* TiAl2O5 (Cmcm), Mg replacing Al, in the growth that favours it most: ML-r2SCAN with HSE06 band edges (remark: further charges may be stable) defect formation energy E^f for a mid-gap Fermi level 0.67 eV
* Nb5InCa10O24 (P1): ML-r2SCAN+rVV10 bulk modulus K 140 GPa
* Zr4Mn3Fe3Ni2 (R-3m): ML-r²SCAN ρ(300 K) 60 μΩ-cm
* Cs4ZnSnBi2Te2 (C2/m): ML-HSE estimated bandgap 1.03 eV
* GeSiAs (R-3m), (01-12) face: ML-r²SCAN valence band maximum below the vacuum level 5.00 eV
* Si0.03125Ge0.96875/Si0.71875Ge0.15625Sn0.125 on Si0.5Ge0.5(110): ML-HSE06+SOC (remark: this method failed a lab check) valence band step from Si0.71875Ge0.15625Sn0.125 to Si0.03125Ge0.96875 0.37 eV
* GaFeY3S7 (Imma), at 300 K: ML-r²SCAN phonon thermal conductivity of the isotopically pure crystal 1.51 W m⁻¹ K⁻¹
* film of tetragonal InGaAs2(100) [zincblende (110)] on hexagonal magnesium(10-10): ML-r2SCAN+rVV10 (remark: this method failed a lab check) ideal work of separation 1.20 J m⁻²
* NpRuSc2 (P4/mmm): ML-r²SCAN heat of formation -0.29 eV atom⁻¹
* Au4Ga2La (I4/mmm): ML-r²SCAN Drude plasma energy ħΩ_p 5.12 eV
* InPt6Mn (P4/mmm), (001) face: ML-RPBE energy of hydrogen adsorption with the revised Perdew–Burke–Ernzerhof (RPBE) functional -0.34 eV
* TaPt3 in contact with silicon(110): ML-r2SCAN with HSE06 band edges (remark: this method failed a lab check) Schottky barrier to the conduction band 0.64 eV
* interface between amorphous Zr0.6La0.4O1.8 and gallium nitride: ML-r2SCAN with hybrid band edges (remark: a learned potential made the glass; this method failed a lab check) conduction band offset (CBO, Zr0.6La0.4O1.8 minus GaN) 1.61 eV
* CsNbB2O6 (Pmn21), (010) surface: ML-r²SCAN surface energy 0.37 J m⁻²
* Bi6PtIr (C2/m): ML-r2SCAN+rVV10 Drude plasma energy ħΩ_p 2.59 eV
* WSi2N4 monolayer contacted by nickel disilicide (111): ML-r2SCAN+rVV10 unrelaxed interfacial cleavage energy 0.32 J m⁻²
* tetragonal Sr4P2O(001) with a cubic cadmium telluride (100) overlayer: ML-r2SCAN+rVV10 with HSE06 band edges valence band step from Sr4P2O to CdTe -0.03 eV
* CoK2Cl4 (Pnma): ML-r2SCAN+U+rVV10 (remark: without LO-TO splitting) highest-frequency Γ mode without LO–TO splitting 328 cm⁻¹
* tungsten disulfide monolayer contacted by cadmium(10-10): ML-r2SCAN+rVV10 with HSE06 band edges (remark: this method failed a lab check) Schottky barrier to the conduction band 0.49 eV
* Al2Re4N3 (P-6m2): ML-HSEsol estimated bandgap 0.00 eV
* F-43m BAs(110) on Pn-3m Cu2O(111): ML-r2SCAN+rVV10 with HSE06 band edges valence band step from Cu2O to BAs 0.63 eV
* YAgGe2Se4 (Fmm2), Gd on Ag's site, in the growth that favours it most: ML-r2SCAN with HSE06 band edges (remark: further charges may be stable) defect formation energy E^f for a mid-gap Fermi level 1.23 eV
* bilayer of Ta2Te: ML-r2SCAN+rVV10 (remark: this method failed a lab check) W_sep 0.524 J m⁻²
* Ti3B4O12 (R-3), Ti self-interstitial: ML-HSE (remark: further charges may be stable) acceptor ionization energy (-/0) 4.01 eV
* cubic lead sulfide (100) with a cubic silver oxide (100) overlayer: ML-r2SCAN+rVV10 with HSE06 band edges valence band step from PbS to Ag2O -0.84 eV
* NbPd3 in contact with diamond(110): ML-r²SCAN γ_int 4.30 J m⁻²
* Zn6MnMg18S25 (Cmc21): ML-r²SCAN ion-clamped dielectric constant 4.22
* Sr3Au on amorphous Al2O3 with 7 O/nm² between them: ML-r²SCAN (remark: a learned potential made the glass) work of separation with slabs frozen at the interface geometry 2.40 J m⁻²
* film of cubic ZrIr3(110) on orthorhombic silver copper sulfide (010): ML-r2SCAN+rVV10 with HSE06 band edges (remark: this method failed a lab check) Schottky barrier to the conduction band 0.51 eV
* LaLiGeO4 (Pbcn): ML-DD-RSH-CAM with spin-orbit coupling estimated bandgap 7.58 eV
* Ba6Se5S (C2/m): ML-r2SCAN+rVV10 hole effective mass 0.90 m0
* HgPr4Se3 (I4/mmm): ML-r2SCAN+rVV10 (remark: 4f levels left out) estimated bandgap 0.00 eV